Q: What does ML-r2SCAN+rVV10 with HSE06 band edges give for the Rh(100)/CuAlTe₂(001) interface (remark: this method failed a lab check)?
A: The φBn is 1.86 eV.

Q: What does ML-HSE give for rhombohedral SrLa₄Se₅ (No. 166)?
A: The estimated Eg is 0.00 eV.

Q: What does an ML model of the study of adsorption in HSE06 (starting from r2SCAN's structures) give for the (11-1) surface of Hf4Tl2C3 (C2/m)?
A: The energy of hydrogen adsorption with the Heyd–Scuseria–Ernzerhof (HSE06) functional is -0.75 eV.

Task: estimate the ML-r²SCAN result for trigonal BaInAlF₆ (No. 156) (remark: without LO-TO splitting).
Answer: highest phonon wavenumber at q = 0 (without LO–TO splitting) 611 cm^-1